Fe₄BSb₂ [I4/mcm] by ML-DFT-r2SCAN → predicted bandgap 0.00 eV
Nb₃Ni₄Pt₇Au [I4mm] by ML-DFT-r2SCAN → Drude plasma energy ħΩ_p 2.93 eV
CsTlAgCl3 [P21/m] by ML-r2SCAN+rVV10 → electron effective mass m* 0.75 m_e
Ba₈La₃MgBiPb₃ [P4/nmm] by ML-r2SCAN+rVV10 → formation energy -0.58 eV atom⁻¹
Fm-3m YB12(111) on Pnma SnS(100) by ML-r2SCAN+rVV10 with HSE06 band edges (remark: this method failed a lab check) → barrier height Φ_Bn 0.61 eV
glassy Ge₁₉Sb₁₃Se₄₆Si₂₂ by ML-r2SCAN+rVV10 (remark: a learned potential made the glass) → per-atom formation energy -0.16 eV atom⁻¹
(001)-oriented Bi₂RhSi₃ surface [Fddd] by ML-r2SCAN+rVV10 → workfunction 4.21 eV
MgGa₈Sn₂C₁₀ [P2₁] by ML-DFT-r2SCAN → hole effective mass m_h* 0.82 m_e
(100)-oriented Mn₃Bi surface [P4₂/n] by ML-DFT-r2SCAN → surface formation energy 0.67 J m⁻²
Sr₅OS₄ [I4] by ML-r2SCAN and r2SCAN+rVV10 → high-frequency dielectric constant 4.19
amorphous Si56Al33Li11 oxide by ML-DFT-r2SCAN (remark: a learned potential made the glass) → static dielectric constant ε_0 5.32
Ag₄SiO₄ [P4₂/n], N-on-O substitution (N(O)) by ML-DFT-HSE06 (remark: further charges may be stable) → (1-/0) charge transition level above the VBM 1.13 eV